ML-r²SCAN predicts that SrNiAsPRu in F-43m has a Curie Weiss temperature of 123 K.